Zn0.0625Cd0.4375Mg0.5Se/GaSb on CdTe(001)
functional: ML-HSE06 with spin–orbit coupling
predicted energy gap of the second layer: 0.240 eV

GaAs0.375Sb0.625/In0.4375Al0.5625As0.5625Sb0.4375 on InP(001)
functional: ML-HSE06 with spin–orbit coupling
predicted energy gap of the second layer: 1.21 eV

Al0.0625Ga0.9375As/In0.3125Al0.125Ga0.5625As on InP(110)
functional: ML-HSE06 with spin–orbit coupling
predicted energy gap of the second layer: 0.78 eV

In0.5625Al0.4375As0.625P0.375/Al0.9375Ga0.0625As0.375Sb0.625 on InP(001)
functional: ML-HSE06 with spin–orbit coupling
predicted energy gap of the second layer: 1.39 eV

Ga0.625In0.375As/In0.8125Al0.1875As0.9375Sb0.0625 heterostructure, coherently strained to (001)-oriented InP
functional: ML-HSE06 with spin–orbit coupling
predicted energy gap of the second layer: 0.64 eV

Al0.375Ga0.625As/In0.5Ga0.5As on In0.8125Al0.1875P(001)
functional: ML-HSE06 with spin–orbit coupling
predicted energy gap of the second layer: 0.71 eV

GaAs/InP0.5625As0.4375 heterostructure, coherently strained to (001)-oriented GaAs
functional: ML-HSE06 with spin–orbit coupling
predicted energy gap of the second layer: 0.94 eV

In0.375Al0.25Ga0.375As0.375Sb0.625/In0.0625Al0.9375Sb on GaAs(001)
functional: ML-HSE06 with spin–orbit coupling
predicted energy gap of the second layer: 0.67 eV

In0.5Al0.0625Ga0.4375P/Ga0.125Al0.875P heterostructure, coherently strained to (110)-oriented GaAs
functional: ML-HSE06 with spin–orbit coupling
predicted energy gap of the second layer: 2.01 eV

GaSb0.5As0.5/AlSb0.5625As0.4375 heterostructure, coherently strained to (001)-oriented In0.05Ga0.95As
functional: ML-HSE06 with spin–orbit coupling
predicted energy gap of the second layer: 1.11 eV

InSb0.125As0.875/Al0.875In0.125Sb heterostructure, coherently strained to (001)-oriented GaSb
functional: ML-HSE06 with spin–orbit coupling
predicted energy gap of the second layer: 1.34 eV

InP/Ga0.625Al0.375As heterostructure, coherently strained to (001)-oriented GaAs
functional: ML-HSE06 with spin–orbit coupling
predicted energy gap of the second layer: 1.82 eV

Al0.9375Ga0.0625P/Al0.25Ga0.75P on AlP(001)
functional: ML-HSE06 with spin–orbit coupling
predicted energy gap of the second layer: 2.22 eV

Zn0.8125Mg0.1875O/GaN heterostructure, coherently strained to (0001)-oriented GaN
functional: ML-HSE06 with spin–orbit coupling
predicted energy gap of the second layer: 3.02 eV

Ga0.8125Al0.1875Sb/Ga0.8125In0.1875Sb heterostructure, coherently strained to (110)-oriented Si
functional: ML-HSE06 with spin–orbit coupling
predicted energy gap of the second layer: 0.190 eV

In0.1875Al0.8125As0.4375Sb0.5625/Zn0.5625Cd0.3125Mg0.125S0.3125Se0.4375Te0.25 heterostructure, coherently strained to (001)-oriented InP
functional: ML-HSE06 with spin–orbit coupling
predicted energy gap of the second layer: 1.80 eV